{"formula": "P-3m1 MgI2(0001) on P-31m Li2ZrF6(10-10)", "xc": "ML-r²SCAN+rVV10 with HSE06 band edges", "valence offset (film less substrate) [eV]": 4.00}
{"formula": "amorphous gallium-silicon-tellurium-sulfur (9 at.% Ga, 11 at.% Si, 58 at.% Te and 22 at.% S)", "xc": "an ML model of a learned potential", "density [g/cm³]": 4.52}
{"formula": "Cs3MnCr4Sb2O14", "sg": "P-1", "xc": "ML-HSE06", "estimated band gap [eV]": 3.19}
{"formula": "Fr₃As₂Cl₉", "sg": "#62", "xc": "ML-r2SCAN", "formation energy [eV/atom]": -1.49}
{"formula": "β-Al1.5Ga0.5O3/β-Al1.25Ga0.75O3 on β-Al1.5In0.5O3(010)", "xc": "an ML model of a dielectric-dependent hybrid with spin–orbit coupling", "remark": "this method failed a lab check", "hole barrier from the first layer into the second [eV]": -0.07}
{"formula": "ordered BaSe₀.₅S₀.₅", "sg": "#166", "case": "F-on-S substitution (F_S)", "xc": "ML-r²SCAN+rVV10 with HSE06 band edges", "remark": "further charges may be stable", "transition level above valence band (+1/0) [eV]": 2.88}
{"formula": "amorphous SiO₂/HfO₂ gate stack with 75% Ra–25% Ba oxide dipole layer", "xc": "ML-r2SCAN", "remark": "a learned potential made the glass; this method failed a lab check; the HfO2 is largely crystalline", "threshold shift [V]": -1.224}
{"formula": "Ba₂Zn(PO₄)₂", "sg": "#2", "xc": "ML-r2SCAN", "estimated band gap [eV]": 4.86}